Co2Al9(001)/TiSi(210)
functional: ML-r2SCAN+rVV10
work function of the film minus that of the substrate: -0.1 eV

ScPt3(111)/Mo3Si(110), lattice match 4
functional: ML-r2SCAN+rVV10
work function of the film minus that of the substrate: 0.9 eV

Cd(0001)/Au(111), lattice match 2
functional: ML-r2SCAN+rVV10
work function of the film minus that of the substrate: -1.3 eV

Ir(110)/CoB(210)
functional: ML-r2SCAN+rVV10
work function of the film minus that of the substrate: -0.4 eV

Nb2AlC(0001)/MnAs(10-10)
functional: ML-r2SCAN+rVV10
work function of the film minus that of the substrate: -0.1 eV

Co2MnSi(110)/HoRh(110)
functional: ML-r2SCAN+rVV10
work function of the film minus that of the substrate: 1.0 eV

Pm-3m ZrRh3(100) on Pm-3m ScPd3(100)
functional: ML-r2SCAN+rVV10
work function of the film minus that of the substrate: 0.1 eV

PtSe2(0001)/NbP(001), lattice match 3
functional: ML-r2SCAN+rVV10
work function of the film minus that of the substrate: 0.8 eV

C2/c Cu6Sn5(001) on Pnma TiSi(110)
functional: ML-r2SCAN+rVV10
work function of the film minus that of the substrate: 0.4 eV

C2/m NbSb2(20-1) on Pm-3m NdHg(100)
functional: ML-r2SCAN+rVV10
work function of the film minus that of the substrate: 1.8 eV

MnGa(001)/Pd7Se2(001)
functional: ML-r2SCAN+rVV10
work function of the film minus that of the substrate: -0.9 eV

TaSe3(001)/LaTe(100)
functional: ML-r2SCAN+rVV10
work function of the film minus that of the substrate: 2.6 eV